{"compound": "NaYTe₂", "space_group": "P6₃/mmc", "system": "calculated at 300 K", "method": "ML-r2SCAN+rVV10", "phonon frequency at which cumulative κ_lat reaches 50% of the total [cm⁻¹]": 50.0}
{"compound": "Ba₂(AsO₄)F", "space_group": "P2₁/c", "system": "calculated at 300 K", "method": "ML-DFT-r2SCAN", "phonon frequency at which cumulative κ_lat reaches 50% of the total [cm⁻¹]": 35.3}